Task: estimate the ML-r2SCAN+rVV10 result for glassy GeTeSe (atomic ratio Ge:Te:Se = 5:90:5) (remark: a learned potential made the glass).
Answer: energy of formation ΔEf 0.11 eV per atom